Surrogate-model predictions (not first-principles results)

GaN(0001) contacted by NiGa; ML-DFT (r2SCAN); interface energy: 1.42 J m⁻²
CdS(10-10) contacted by TiPt3; ML-DFT (r2SCAN); interface energy: 1.03 J m⁻²
Mg on InP(001); ML-DFT (r2SCAN); interface energy: -0.34 J m⁻²
CdTe(001) contacted by NiP; ML-DFT (r2SCAN); interface energy: 1.11 J m⁻²
AlGaSb2(001) contacted by LaTe; ML-DFT (r2SCAN); interface energy: 0.04 J m⁻²
GaN(0001) contacted by WB; ML-DFT (r2SCAN); interface energy: 2.10 J m⁻²
InGaP2(001) contacted by Hf5Si3; ML-DFT (r2SCAN); interface energy: -0.05 J m⁻²
4H-SiC(000-1) contacted by YPd3; ML-DFT (r2SCAN); interface energy: 1.23 J m⁻²
GaP(001) contacted by PtGa2; ML-DFT (r2SCAN); interface energy: 1.03 J m⁻²
NbTe2 on AlGaN2(000-1); ML-DFT (r2SCAN); interface energy: 1.73 J m⁻²
AlAs(001) contacted by Ni2In; ML-DFT (r2SCAN); interface energy: 0.44 J m⁻²
CdSe(0001) contacted by V3Pd; ML-DFT (r2SCAN); interface energy: 0.54 J m⁻²
CdZnTe2(110) contacted by CoAl; ML-DFT (r2SCAN); interface energy: 1.37 J m⁻²
InAlP2(001) contacted by LaRh2; ML-DFT (r2SCAN); interface energy: -0.54 J m⁻²
diamond(111) contacted by HfGe2; ML-DFT (r2SCAN); interface energy: 2.63 J m⁻²
AlSb(001) contacted by TiGe2; ML-DFT (r2SCAN); interface energy: 1.13 J m⁻²